Task: estimate the ML-r²SCAN+rVV10 result for trigonal As$_7$Te (P$\bar{3}$m1).
Answer: density of states at the Fermi energy 0.16 per eV per atom

Q: What does ML-r²SCAN shifted to the HSE06 gap give for tetragonal Rb$_2$SbH$_4$N (P4/mmm)?
A: The RI at 589 nm is 2.1.